Surrogate-model predictions

| Compound | Theory | Remark | Result |
|---|---|---|---|
| Ga(010) coating on NiSi(011) (MnP structure) | ML-predicted r2SCAN+rVV10 | this method has passed no lab check, and failed one on pairs that react | work of interfacial separation per unit area 2.23 J m-2 |
| Fm-3m KH(110) on Pnnm FeSe2(101) | ML-predicted r2SCAN+rVV10 | - | interface separation energy 0.38 J m-2 |
| cubic DyH2(110)/orthorhombic PdSi(111) interface | ML-predicted r2SCAN+rVV10 | - | interface separation energy 2.09 J m-2 |
| orthorhombic Hf3AlN(001)/cubic YZn(111) interface | ML-predicted r2SCAN+rVV10 | - | interface separation energy 2.7 J m-2 |
| cubic BaMoO3(100)/hexagonal WC(11-20) interface | ML-predicted r2SCAN+rVV10 | - | interface separation energy 3.34 J m-2 |
| tetragonal Co2B(110)/cubic LaS(100) interface | ML-predicted r2SCAN+rVV10 | - | interface separation energy 2.35 J m-2 |
| rhombohedral Ba2PCl(01-12)/cubic BaO(100) interface | ML-predicted r2SCAN+rVV10 | - | interface separation energy 0.45 J m-2 |
| cubic Li3Sb(110)/c-BN(110) interface | ML-predicted r2SCAN+rVV10 | - | interface separation energy 0.88 J m-2 |
| hexagonal Re(0001)/cubic Mo3Ge(111) interface | ML-predicted r2SCAN+rVV10 | - | interface separation energy 4.78 J m-2 |
| Al3Sc(111) coating on B-terminated TiB2(0001) (aluminium diboride structure) | ML-predicted r2SCAN+rVV10 | this method has passed no lab check, and failed one on pairs that react | work of interfacial separation per unit area 3.86 J m-2 |
| cubic Nb3Sn(110)/HfO2(010) (Pbca) interface | ML-predicted r2SCAN+rVV10 | this method failed a lab check: work of separation | interface separation energy 2.35 J m-2 |
| tetragonal TiAl3(001)/defect chalcopyrite ZnIn2Se4(100) interface | ML-predicted r2SCAN+rVV10 | this method failed a lab check: work of separation | interface separation energy 1.42 J m-2 |
| Cu(111) on TaB(101) (CrB structure) | ML-predicted r2SCAN+rVV10 | this method has passed no lab check, and failed one on pairs that react | work of interfacial separation per unit area 3.3 J m-2 |
| hexagonal Dy(0001)/cubic Ti2C(100) interface | ML-predicted r2SCAN+rVV10 | - | interface separation energy 2.71 J m-2 |
| orthorhombic K2PtS2(011)/ilmenite-type CaSnO3(01-12) interface | ML-predicted r2SCAN+rVV10 | - | interface separation energy 0.59 J m-2 |
| Ga(010) coating on HfO2(−111) (baddeleyite structure) | ML-predicted r2SCAN+rVV10 | this method failed a lab check: a work of adhesion's change between two substrates | work of interfacial separation per unit area 0.98 J m-2 |
| cubic Cu3NbSe4(100)/cubic BaSnO3(100) interface | ML-predicted r2SCAN+rVV10 | - | interface separation energy 0.89 J m-2 |
| hexagonal VB2(10-12)/SnSe(111) (Cmcm) interface | ML-predicted r2SCAN+rVV10 | this method failed a lab check: work of separation | interface separation energy 2.36 J m-2 |
| hexagonal Ru(10-11)/fcc Ac(111) interface | ML-predicted r2SCAN+rVV10 | - | interface separation energy 3.48 J m-2 |
| P63/mmc Hf(0001) on Pnma CsPbBr3(010) | ML-predicted r2SCAN+rVV10 | this method failed a lab check: work of separation | interface separation energy 1.92 J m-2 |
| Fm-3m HfN(100) on Fm-3m HfC(100) | ML-predicted r2SCAN+rVV10 | - | interface separation energy 4.45 J m-2 |
| cubic TiN(100)/monoclinic BiSe2(100) interface | ML-predicted r2SCAN+rVV10 | this method failed a lab check: work of separation | interface separation energy 1 J m-2 |
| Pm-3m ThRh3(111) on R-3c TeO3(0001) | ML-predicted r2SCAN+rVV10 | this method failed a lab check: work of separation | interface separation energy 4.09 J m-2 |
| C40 NbGe2(0001)/tetragonal FeGa3(111) interface | ML-predicted r2SCAN+rVV10 | this method failed a lab check: work of separation | interface separation energy 2.45 J m-2 |